{"compound": "BCsK₂P₂", "space_group": "C2/c", "method": "ML-r²SCAN+rVV10", "remark": "without LO-TO splitting", "highest phonon wavenumber at q = 0 (without LO–TO splitting) [cm^-1]": 1152}
{"compound": "TbAs(100) (Fm3̄m) deposited on MgPdF₆(011̄2) (R3̄)", "method": "ML-r²SCAN+rVV10 with HSE06 band edges", "remark": "this method failed a lab check; 4f levels left out", "electron Schottky barrier [eV]": 0.74}
{"compound": "amorphous Hf₀.₄₄Y₀.₃₇La₀.₁₉O₁.₇₂", "method": "ML-r²SCAN with HSE06's shift", "remark": "a learned potential made the glass; this method failed a lab check", "predicted Eg (Tauc) [eV]": 5.45}
{"compound": "BeSe", "space_group": "F-43m", "method": "ML-r²SCAN+rVV10", "average linear thermal expansion coefficient at room temperature [×10⁻⁶ K⁻¹]": 7.5}
{"compound": "Fe₂Ir₂O₇", "space_group": "Pnna", "system": "neutral vacancy on the O sublattice, O-rich", "method": "ML-r²SCAN", "E_f [eV]": 2.92}
{"compound": "As₃O₁₂TeTi", "space_group": "R3c", "method": "ML-HSE", "predicted bandgap energy [eV]": 0.15}
{"compound": "B₂BaTe₄", "space_group": "Cc", "system": "interstitial Zn, in the growth regime where the defect forms most readily", "method": "ML-r²SCAN+rVV10 with HSE06 band edges", "remark": "further charges may be stable", "defect formation energy with EF halfway between the VBM and CBM [eV]": 2.18}
{"compound": "Al₃Ir₁₀ScSr₂Zr₁₀", "space_group": "R3", "method": "ML-r²SCAN", "formation energy [eV per atom]": -0.88}